Machine-learning estimates, not calculations

ZrB2 (10-11)/Fe2O3 (10-11) was studied in ML-predicted r2SCAN+rVV10 (remark: this method failed a lab check: work of separation), where its ideal work of separation (W_sep) equals 3.2 J/m^2.
I4/m Hf5Te4(110) on Fd-3m LuRh2(110) was studied in ML-predicted r2SCAN+rVV10, where its ideal work of separation (W_sep) equals 2.3 J/m^2.
TaAs2 (20-1)/ScSe (100) was studied in ML-predicted r2SCAN+rVV10, where its ideal work of separation (W_sep) equals 1.7 J/m^2.
V3Sn (110)/NbAu2 (10-11) was studied in ML-predicted r2SCAN+rVV10, where its ideal work of separation (W_sep) equals 4.3 J/m^2.
Within ML-predicted r2SCAN+rVV10, CaO (100)/KAlF4 (001) is found to have an ideal work of separation (W_sep) of 0.5 J/m^2.
CaO (100)/cubic PbTiO3 (100) was studied in ML-predicted r2SCAN+rVV10, where its ideal work of separation (W_sep) equals 1.3 J/m^2.
Within ML-predicted r2SCAN+rVV10, P63/mmc V2AlC(0001) on Fm-3m LiH(100) (remark: this method failed a lab check: work of separation) is found to have an ideal work of separation (W_sep) of 1.6 J/m^2.
PdSe2 (001)/SrSnO3 (010) was studied in ML-predicted r2SCAN+rVV10, where its ideal work of separation (W_sep) equals 0.6 J/m^2.
Within ML-predicted r2SCAN+rVV10, Pm-3m TbMg(110) on Pnma Cr3C2(001) is found to have an ideal work of separation (W_sep) of 3.3 J/m^2.
Within ML-predicted r2SCAN+rVV10, MoC (10-10)/Ho (10-10) is found to have an ideal work of separation (W_sep) of 4.4 J/m^2.
ZnGa2O4 (100)/CuCrO2 (1-102) was studied in ML-predicted r2SCAN+rVV10, where its ideal work of separation (W_sep) equals 2.1 J/m^2.
Within ML-predicted r2SCAN+rVV10, RbSmO2 (0001)/6H SiC (0001)B is found to have an ideal work of separation (W_sep) of 0.8 J/m^2.